Estimates for ideal, clean interfaces

Calculations on Ni₃S₂ (01-12) [R32] grown on PbTiO₃ (210) [P4mm] with estimated r2SCAN+rVV10 (remark: this method failed a lab check: work of separation) yield an interfacial work of separation of 0.95 J m⁻². Calculations on AgAlSe₂ (101) [I-42d] grown on KCl (100) [Fm-3m] with estimated r2SCAN+rVV10 yield an interfacial work of separation of 0.38 J m⁻².